Task: estimate the ML-r²SCAN+rVV10 with HSE06 band edges result for the cubic SiGe (110)/trigonal Mg$_3$Nb$_6$O$_{11}$ (0001) heterojunction.
Answer: valence band lineup (film measured from the substrate) 0.31 eV

Q: What does ML-HSE06 give for Na$_7$Gd$_7$Zr$_7$CuTcO$_{32}$ (P4/nmm, No. 129)?
A: The predicted energy gap is 1.60 eV.